Q: What does ML-r2SCAN+rVV10 with HSE06 band edges give for monolayer phosphorene supported on CoSi$_{2}$ (110) (remark: this method failed a lab check)?
A: The n-type barrier height is 0.58 eV.

Q: What does ML-r2SCAN+rVV10 with HSE06 band edges give for monolayer SnSe2 on NbN(100) (remark: this method failed a lab check)?
A: The n-type barrier height is 0.02 eV.

Q: What does ML-r2SCAN+rVV10 with HSE06 band edges give for monolayer PtS$_{2}$ supported on ZrSiS (remark: this method failed a lab check)?
A: The n-type barrier height is 0.72 eV.

Q: What does ML-r2SCAN+rVV10 with HSE06 band edges give for monolayer Sb$_{2}$Te$_{3}$ supported on Fe (110) (remark: this method failed a lab check)?
A: The n-type barrier height is -0.25 eV.

Q: What does ML-r2SCAN+rVV10 with HSE06 band edges give for monolayer arsenene supported on Zr (0001) (remark: this method failed a lab check)?
A: The n-type barrier height is 1.12 eV.

Task: estimate the ML-r2SCAN+rVV10 with HSE06 band edges result for monolayer GeS supported on Au (110) (remark: this method failed a lab check).
Answer: n-type barrier height 1.02 eV

Task: estimate the ML-r2SCAN+rVV10 with HSE06 band edges result for monolayer WS$_{2}$ supported on TiSe$_{2}$ (remark: this method failed a lab check).
Answer: n-type barrier height 1.60 eV

Q: What does ML-r2SCAN+rVV10 with HSE06 band edges give for monolayer SnSe on PdTe2 (remark: this method failed a lab check)?
A: The n-type barrier height is 1.09 eV.

Q: What does ML-r2SCAN+rVV10 with HSE06 band edges give for monolayer SnO supported on HfTe$_{2}$ (remark: this method failed a lab check)?
A: The n-type barrier height is 2.63 eV.

Q: What does ML-r2SCAN+rVV10 with HSE06 band edges give for monolayer HfSe2 on TaN(100) (remark: this method failed a lab check)?
A: The n-type barrier height is 0.16 eV.

Task: estimate the ML-r2SCAN+rVV10 with HSE06 band edges result for monolayer HfSe$_{2}$ supported on Ta$_{2}$Se (remark: this method failed a lab check).
Answer: n-type barrier height 0.18 eV

Q: What does ML-r2SCAN+rVV10 with HSE06 band edges give for monolayer α-In$_{2}$Se$_{3}$ (tetrahedral In down) supported on Au (110) (remark: this method failed a lab check)?
A: The n-type barrier height is 0.31 eV.

Task: estimate the ML-r2SCAN+rVV10 with HSE06 band edges result for monolayer PtTe2 on Cd(10-10) (remark: this method failed a lab check).
Answer: n-type barrier height 0.66 eV

Q: What does ML-r2SCAN+rVV10 with HSE06 band edges give for monolayer SnSe$_{2}$ supported on Ag (110) (remark: this method failed a lab check)?
A: The n-type barrier height is 0.02 eV.

Q: What does ML-r2SCAN+rVV10 with HSE06 band edges give for monolayer SnS$_{2}$ supported on Au (110) (remark: this method failed a lab check)?
A: The n-type barrier height is 0.16 eV.

Task: estimate the ML-r2SCAN+rVV10 with HSE06 band edges result for monolayer HfS$_{2}$ supported on Cu (111) (remark: this method failed a lab check).
Answer: n-type barrier height 0.25 eV

Task: estimate the ML-r2SCAN+rVV10 with HSE06 band edges result for monolayer ZrS$_{2}$ supported on TaS$_{2}$ (remark: this method failed a lab check).
Answer: n-type barrier height 1.03 eV

Q: What does ML-r2SCAN+rVV10 with HSE06 band edges give for monolayer ZrSe$_{2}$ supported on PtTe$_{2}$ (remark: this method failed a lab check)?
A: The n-type barrier height is 0.23 eV.

Q: What does ML-r2SCAN+rVV10 with HSE06 band edges give for monolayer GaSe supported on CuZn (110) (remark: this method failed a lab check)?
A: The n-type barrier height is 0.97 eV.

Q: What does ML-r2SCAN+rVV10 with HSE06 band edges give for monolayer WSi$_{2}$N$_{4}$ supported on Zn (10$\bar{1}$0) (remark: this method failed a lab check)?
A: The n-type barrier height is 1.17 eV.

Task: estimate the ML-r2SCAN+rVV10 with HSE06 band edges result for monolayer WSe$_{2}$ supported on Ca$_{2}$N (remark: this method failed a lab check).
Answer: n-type barrier height 0.58 eV

Task: estimate the ML-r2SCAN+rVV10 with HSE06 band edges result for monolayer antimonene supported on Au (110) (remark: this method failed a lab check).
Answer: n-type barrier height 0.73 eV

Q: What does ML-r2SCAN+rVV10 with HSE06 band edges give for monolayer GeS supported on In (001) (remark: this method failed a lab check)?
A: The n-type barrier height is 0.85 eV.

Task: estimate the ML-r2SCAN+rVV10 with HSE06 band edges result for monolayer GaSe supported on NiAl (110) (remark: this method failed a lab check).
Answer: n-type barrier height 1.03 eV

Task: estimate the ML-r2SCAN+rVV10 with HSE06 band edges result for monolayer GeSe supported on NiSi$_{2}$ (111) (remark: this method failed a lab check).
Answer: n-type barrier height 1.02 eV

Q: What does ML-r2SCAN+rVV10 with HSE06 band edges give for monolayer ZrSe$_{3}$ supported on Co (0001) (remark: this method failed a lab check)?
A: The n-type barrier height is 0.20 eV.

Task: estimate the ML-r2SCAN+rVV10 with HSE06 band edges result for monolayer PdSe2 on Sb(0001) (remark: this method failed a lab check).
Answer: n-type barrier height 0.77 eV

Task: estimate the ML-r2SCAN+rVV10 with HSE06 band edges result for monolayer BiOI supported on NbN (100) (remark: this method failed a lab check).
Answer: n-type barrier height -0.77 eV

Q: What does ML-r2SCAN+rVV10 with HSE06 band edges give for monolayer phosphorene supported on Y (0001) (remark: this method failed a lab check)?
A: The n-type barrier height is 0.70 eV.

Task: estimate the ML-r2SCAN+rVV10 with HSE06 band edges result for monolayer TiS$_{3}$ supported on As (0001) (remark: this method failed a lab check).
Answer: n-type barrier height 0.28 eV

Task: estimate the ML-r2SCAN+rVV10 with HSE06 band edges result for monolayer MoSSe (Se side down) supported on ZrC (100) (remark: this method failed a lab check).
Answer: n-type barrier height 0.47 eV

Q: What does ML-r2SCAN+rVV10 with HSE06 band edges give for monolayer ZrSe2 on 1T-TaSe2 (remark: this method failed a lab check)?
A: The n-type barrier height is 0.26 eV.